Output of a DFT surrogate for known or invented materials (not calculations):

LiAgV2O4F4 in P2/c
functional: ML-r2SCAN shifted to the HSE06 gap
Δn(589 nm): 0.3

monoclinic KRb2Ti3H2F11 in C2/m
functional: ML-r2SCAN shifted to the HSE06 gap
Δn(589 nm): 0.14

Am$_{2}$BeSbF$_{11}$ in P2$_{1}$/c
functional: ML-r2SCAN shifted to the HSE06 gap
Δn(589 nm): 0.03

Fr2PdF6 in P-1
functional: ML-r2SCAN shifted to the HSE06 gap
Δn(589 nm): 0.03

SrTi(PO$_{4}$)$_{2}$ in C2/m
functional: ML-r2SCAN+U shifted to the HSE06 gap
Δn(589 nm): 0.06

C$_{18}$H$_{22}$Cl$_{4}$Hg$_{2}$S$_{2}$ in P$\bar{1}$
functional: ML-r2SCAN+rVV10 shifted to the HSE06 gap
Δn(589 nm): 0.3

RhPSe in Pmn21
functional: ML-r2SCAN shifted to the HSE06 gap
Δn(589 nm): 0.5

Nb$_{12}$O$_{29}$(TeO$_{4}$) in C2
functional: ML-r2SCAN shifted to the HSE06 gap
Δn(589 nm): 0.05

Sr$_{5}$IO$_{6}$ in C2/m
functional: ML-r2SCAN shifted to the HSE06 gap
Δn(589 nm): 0.04

calcium nitride hydride in R$\bar{3}$m
functional: ML-r2SCAN shifted to the HSE06 gap
Δn(589 nm): 0.06

TcSbO$_{2}$F$_{8}$ in P2$_{1}$/c
functional: ML-r2SCAN+rVV10 shifted to the HSE06 gap
Δn(589 nm): 0.09

ZnBiS$_{2}$F in P4/nmm
functional: ML-r2SCAN+rVV10 shifted to the HSE06 gap
Δn(589 nm): 1.4

KCrGe$_{2}$Cl$_{8}$ in P$\bar{3}$
functional: ML-r2SCAN+U+rVV10 shifted to the HSE06 gap
Δn(589 nm): 0.06

CdZn$_{2}$Cl$_{5}$ in C2/m
functional: ML-r2SCAN+rVV10 shifted to the HSE06 gap
Δn(589 nm): 0.09

Cs2Mo7O22 in C2/c
functional: ML-r2SCAN shifted to the HSE06 gap
Δn(589 nm): 0.08

Li$_{2}$FeZn(PO$_{4}$)$_{2}$F$_{2}$ in P$\bar{1}$
functional: ML-r2SCAN+U shifted to the HSE06 gap
Δn(589 nm): 0.7

Cs3CaMg2F9 in P-3m1
functional: ML-r2SCAN+U shifted to the HSE06 gap
Δn(589 nm): 0.0013

C$_{20}$H$_{14}$Cl$_{2}$ in P2$_{1}$/c
functional: ML-r2SCAN+rVV10 shifted to the HSE06 gap
Δn(589 nm): 0.8

Fe7Co3F27 in P-1
functional: ML-r2SCAN+U+rVV10 shifted to the HSE06 gap
Δn(589 nm): 0.04

Hf(AsO4)Cl in C2/m
functional: ML-r2SCAN shifted to the HSE06 gap
Δn(589 nm): 0.10

Ca2MgF6 in P-1
functional: ML-r2SCAN+U shifted to the HSE06 gap
Δn(589 nm): 0.011

CaSc$_{2}$Si$_{3}$O$_{10}$ in P$\bar{1}$
functional: ML-r2SCAN shifted to the HSE06 gap
Δn(589 nm): 0.04

C$_{6}$H$_{20}$Cl$_{2}$N$_{4}$O$_{4}$S in C2/c
functional: ML-r2SCAN+rVV10 shifted to the HSE06 gap
Δn(589 nm): 0.06

K$_{5}$Co$_{3}$F$_{14}$ in I4
functional: ML-r2SCAN+U shifted to the HSE06 gap
Δn(589 nm): 0.022